Properties predicted by machine learning

Y₃Au₄In₂ (C2/m) by ML-r2SCAN → formation energy -0.84 eV per atom
CaAlCl₅ (P2₁/c) by ML-r²SCAN+rVV10 → formation energy -2.24 eV per atom